Estimates, from a fitted model

ML-estimated bulk modulus [GPa]
HoCu11.03Ga0.97: 120
CaNi6: 140
La2Ir2O7: 180